## monoclinic Co₃(BO₃)(VO₄) (space group Cm)
ML-r²SCAN+U results
hole density of states mass: 6.3 m_e

## Y4Fe6Se9S3 (space group C2)
ML-r²SCAN+rVV10 and HSE06 results
total infrared intensity: 6160 km/mol

## tetragonal LaCu₂Al₂ (space group P4/nmm)
ML-r2SCAN results
states at Fermi level: 0.63 per eV per atom

## Be(BH4)2 (space group P42nm)
ML-r2SCAN results
hole density of states mass: 4.9 m_e